A fitted model's guesses for known or invented materials (not calculations)

When Rb4La3CeBi9S23 in P-3 is calculated with ML-HSE06 hybrid DFT, the ε∞ is 6.81. When the (10-1) surface plane of Nb7N9 in C2/m is calculated with ML-r2SCAN meta-GGA, the electron work function is 3.40 eV. We ran ML-r2SCAN+rVV10 on In3SbS6 in P41212 and found that its E_form is -0.61 eV/atom. When a substitutional Ge impurity at the O site in CuGdO2 in P63/mmc is calculated with ML-HSE06 hybrid DFT (remark: further charges may be stable), the (+1/0) defect level above the top of the valence band is 1.28 eV. When CaGa2C2 in R-3m is calculated with ML-r2SCAN meta-GGA, the static k value is 20.8. When the interface of NaTaO3 with LaAl0.5Sc0.5O3, (001) orientation, at the in-plane lattice constant of BaTiO3 is calculated with an ML model of a dielectric-dependent hybrid + spin-orbit coupling (remark: this method failed a lab check), the CBO (LaAl0.5Sc0.5O3 − NaTaO3) is 2.21 eV. When FeYAs in P4/nmm is calculated with ML-GGA-PBEsol, the E_form is -0.87 eV/atom. We ran ML-r2SCAN meta-GGA on the (101) surface plane of Ca3UN4 in I4/mmm and found that its E_vac − E_VBM is 2.79 eV. We ran ML-r2SCAN meta-GGA on AcNi4As2 in P42/mnm and found that its electron-phonon resistivity at 300 K is 50 μΩ-cm. We ran ML-r2SCAN+rVV10 on a-As16Ge24S40Se20 (remark: a learned potential made the glass) and found that its volumetric mass density is 3.43 g/cm^3. When P4/nmm ZrS(001) on P42/mnm MgF2(101) is calculated with ML-r2SCAN+rVV10 with HSE06 band edges (remark: this method failed a lab check), the Ec − EF at the interface is 2.24 eV. We ran ML-r2SCAN+rVV10 on a dilute O solute on C's site in C in P63/mmc and found that its solution energy relative to the elemental solute is 3.23 eV. When the GeS monolayer/HfTe2 interface is calculated with ML-r2SCAN+rVV10, the energy per unit area to separate the interface into unrelaxed slabs is 0.27 J m⁻². When Ca5In3Ga5Bi2Se20 in P21/c is calculated with ML-r2SCAN meta-GGA, the E_form is -1.10 eV/atom. When Fe diffusing interstitially in iron monostannide (FeSn) in P213 (path: the easiest) is calculated with ML-r2SCAN on a learned potential's paths, the diffusion barrier is 0.61 eV. We ran ML-r2SCAN meta-GGA on MgAl2SiP4 in Pc and found that its bulk modulus B is 83 GPa.